Rough figures, taken from calculations and perturbed at random.

The approximate DFT-HSE06 functional places the metastable transition level ε(-/0) measured down from the CBM for Al on Hf's site next to La on Zr's site in HfZrO4 (Pc, an ordered alloy) (remark: Al_Hf–La_Zr(0) can rearrange into a lower defect; the host may rearrange around Al_Hf–La_Zr(0); Al_Hf–La_Zr can rearrange into a lower defect) at about 3.55 eV.
At the approximate DFT-HSE06 level, the metastable transition level ε(3+/4+) measured down from the CBM for the Sn(Hf)-C(O) associate in baddeleyite-type hafnium oxide is about 4.00 eV.
We consider the La(Hf)-F(O) associate in polar orthorhombic hafnium oxide (Pca2₁, no. 29), for which the approximate DFT-HSE06 metastable transition level ε(-/0) measured down from the CBM is about 0.21 eV.
The table lists the approximate DFT-HSE06 metastable transition level ε(+/2+) measured down from the CBM for F on O's site next to interstitial H in θ-Al2O3 (C2/m) as 1.56 eV.
With exchange and correlation described by approximate DFT-HSE06, the metastable transition level ε(2-/-) measured down from the CBM for the V(Y)-F(O) associate in bixbyite yttrium oxide is 4.31 eV.
Within approximate DFT-HSE06, the metastable transition level ε(0/+) measured down from the CBM for the Mg(Ti)-La(Sr) associate in tetragonal strontium titanate (remark: sensitive to the host's soft mode; the perfect host can distort, which the reference lacks; the host may rearrange around La_Sr–Mg_Ti(+1)) comes to 1.98 eV.
Applied to the Ti(Hf)-N(O) associate in HZO (HfZrO₄) (Pc, no. 7, ordered alloy), approximate DFT-HSE06 gives the metastable transition level ε(2+/3+) measured down from the CBM as about 3.04 eV.
For the V(N)-Al(Si) associate in beta-silicon nitride, we find the approximate DFT-HSE06 metastable transition level ε(+/2+) measured down from the CBM to be about 4.14 eV.
The metastable transition level ε(3-/2-) measured down from the CBM obtained with approximate DFT-HSE06 for the B(Be) defect in wurtzite beryllium oxide is about 1.78 eV.
If you need the metastable transition level ε(0/+) measured down from the CBM for the P(Si) defect in quartz (silica) (P3₂21, no. 154), approximate DFT-HSE06 gives about 1.69 eV.
For the metastable transition level ε(2-/-) measured down from the CBM of the Ta(Hf) defect in ferroelectric orthorhombic hafnium oxide, approximate DFT-HSE06 yields about 0.48 eV.
With approximate DFT-HSE06, the metastable transition level ε(4+/5+) measured down from the CBM for the N(O)-Ge(La) associate in hexagonal lanthanum oxide (P3̄m1, no. 164) (remark: Ge_La–N_O(+5) may not be converged) is 3.15 eV.
In this work, the metastable transition level ε(0/+) measured down from the CBM for the Cl(Te)-Cl(Te) associate in zinc telluride (ZnTe) (F4̄3m, no. 216) (remark: the host may rearrange around Cl_Te–Cl_Te(0)) at the approximate DFT-HSE06 level is about 0.9 eV.
For the Sr(La)-N(O) associate in rhombohedral lanthanum aluminate, the metastable transition level ε(3+/4+) measured down from the CBM expected from approximate DFT-HSE06 is about 5.1 eV.
Approximate DFT-HSE06 predicts the metastable transition level ε(-/0) measured down from the CBM for the V(Ge)-As(Ge) associate in rutile germanium dioxide (remark: the host may rearrange around As_Ge–v_Ge(0); As_Ge–v_Ge can rearrange into a lower defect) to be about 1.95 eV.
Approximate DFT-HSE06 predicts the metastable transition level ε(2-/-) measured down from the CBM for the Si(C)-Al(C) associate in diamond (carbon) to be about 0.4 eV.
In this work, the metastable transition level ε(3+/4+) measured down from the CBM for the S(O)-N(O) associate in m-hafnium oxide (remark: the host may rearrange around N_O–S_O(+3); a level of N_O–S_O may be missing) at the approximate DFT-HSE06 level is 4.6 eV.
The metastable transition level ε(-/0) measured down from the CBM obtained with approximate DFT-HSE06 for the V(La)-Hf(La) associate in hexagonal lanthanum oxide (P3̄m1, no. 164) is 3.16 eV.
